Estimates, from a fitted model

For each compound: ML-estimated shear modulus G [GPa]; ML-estimated linear thermal expansion coefficient [10⁻⁶/K]; ML-estimated thermal conductivity [W/mK]; ML-estimated formation enthalpy [eV/atom]
B$_6$Ge | 60, 5.3, 36.9, 0.26
MnGeAs$_2$ (manganese germanium diarsenide) | 27.9, 7.7, 6.8, -0.18
Nd2SrGa2O7 | 82, 10.4, 2.95, -3.1
Mo$_2$N$_3$ | 156, 6.6, 33.0, -0.33
SrH$_4$SO$_6$ | 15.2, 22.9, 1.04, -1.7
Li$_2$K$_2$GeO$_4$ | 26.2, 21.1, 1.88, -2.1
Y0.38Nd1.62O3 | 56, 9.2, 3.44, -3.8
Ga$_2$Ca$_2$BaSiO$_8$ | 43.6, 9.6, 1.86, -3.0
ZnCsCl$_3$ | 6.9, 32.7, 0.61, -1.9
ZrMoPt | 76, 7.8, 11.0, -0.62
Ba$_{3.95}$Sr$_{0.05}$As$_{2.6}$ | 16.0, 17.5, 0.77, -1.2
AlHf$_3$Si | 82, 8.9, 14.2, -0.63
Mn$_4$Zr$_5$ | 45.4, 11.0, 4.49, -0.18
Pd$_{1.89}$Cd$_{0.11}$Al | 56, 13.6, 33.0, -0.8
Ge$_2$PI$_4$Br$_3$ | 6.5, 28.4, 0.61, -0.41
CdCS$_3$ | 14.5, 15.6, 1.47, -0.28
Li$_2$GeS$_3$ (lithium metathiogermanate) | 17.1, 12.1, 4.23, -1.0
Ba$_{0.92}$Ni$_4$Sb$_{5.6}$Sn$_{6.4}$ | 43.8, 13.7, 17.4, -0.32
Fe$_{2.925}$Ca$_{0.081}$Mg$_{0.069}$Sc$_{1.9}$Ge$_{1.5}$Si$_{1.5}$O$_{12}$ | 63, 6.8, 2.86, -2.6
SiFeO | 106, 8.9, 10.4, -1.3
Si$_2$N | 77, 4.6, 44.0, -0.45
Cs2Se | 5.8, 34.9, 0.78, -1.3
Ga$_2$AsRu | 62, 12.1, 5.9, -0.39
MoTaV [Im-3m] | 67, 7.0, 49.5, -0.12
Ti$_3$Si$_{0.14}$Ge$_{0.86}$C$_2$ | 134, 8.7, 34.8, -0.9
Rb2Na5DyMn2O7 | 26.4, 20.1, 1.46, -2.0
SrGeN$_2$ | 50.0, 8.5, 6.8, -0.79
MnC2 | 58, 9.6, 24.1, 0.30
Mn$_{0.71}$Tb$_{0.29}$ | 44.0, 15.5, 3.39, -0.13
Y$_2$Nd$_2$SrO$_7$ | 67, 10.3, 1.71, -3.7
La$_{0.98}$Sr$_{0.02}$CrO$_3$ | 101, 9.1, 4.88, -3.2
SnCs$_2$P$_2$ | 8.5, 24.0, 1.08, -0.52